Surrogate-model predictions

Calculations on a pair made of tungsten at the strontium position and tantalum at the strontium position (WSr–TaSr) in tetragonal strontium titanate (space group I4/mcm) with ML-predicted HSE yield a binding energy (positive if they attract) (Ta_Sr(+3) + W_Sr(+2) → Ta_Sr–W_Sr(+5)) of 0.08 eV.

With ML-predicted HSE, we obtain for a pair made of tungsten at the gallium position and titanium at the gallium position (WGa–TiGa) in beta-gallium oxide (space group C2/m) a binding energy (positive if they attract) (Ti_Ga(0) + W_Ga(0) → Ti_Ga–W_Ga(0)) of 0.02 eV.

With ML-HSE, we obtain for Ge on Al's site next to Sn on Al's site in α-Al2O3 (space group R-3c) a binding energy (positive if they attract) (Fermi level at the conduction band's bottom) of -0.19 eV.

Calculations on a pair made of yttrium at the gallium position and strontium at the gallium position (YGa–SrGa) in gallium phosphide with ML-predicted HSE yield a binding energy (positive if they attract) (Sr_Ga(-1) + Y_Ga(0) → Sr_Ga–Y_Ga(-1)) of -0.04 eV.

Calculations on the rhenium–vacancy pair (VGe–ReGe) in germanium with ML-HSE yield a binding energy (positive if they attract) (Fermi level at the conduction band's bottom) of 2.51 eV.

With estimated HSE, we obtain for a pair made of cobalt in an interstitial position and calcium at the indium position (Co_i–Ca_In) in c-indium oxide a binding energy (positive if they attract) (between neutral defects) of 2.68 eV.

Calculations on a pair made of lithium in an interstitial position and carbon at the arsenic position (Li_i–C_As) in aluminum arsenide with estimated HSE yield a binding energy (positive if they attract) (C_As(-1) + Li_i(+1) → C_As–Li_i(0)) of 0.43 eV.

With surrogate HSE, we obtain for a pair made of phosphorus at the oxygen position and boron at the silicon position (PO–BSi) in α-quartz silica a binding energy (positive if they attract) (B_Si(0) + P_O(+1) → B_Si–P_O(+1)) of 3.66 eV.